compound & symmetry & functional & result \\
\hline
YZr2Cu10Si4Pt4 & P6/mmm & ML-r²SCAN & average interband ε₂ between 800 and 2500 nm 38 \\
NiPtNb & #63 & ML-r²SCAN & transverse speed of sound 2.5 km s⁻¹ \\
PtRuBa2Si2 & #115 & ML-r²SCAN+rVV10 & imaginary part of the dielectric function at 633 nm 10 \\
In5Ge3 & #193 & ML-r²SCAN & elastic constant C13 34 GPa \\
Ga3Ru4Mn & #123 & ML-r²SCAN & elastic constant C12 125 GPa \\
Zn7NiCa2Sr6O24 & #1 & ML-r²SCAN+U & μ0M 0.03 T \\
TiHf13S2N2 & #2 & ML-r²SCAN & D(EF) 0.52 per eV per atom \\
AlRuFeCr & #44 & ML-r²SCAN & R at the reflectance dip 54 % \\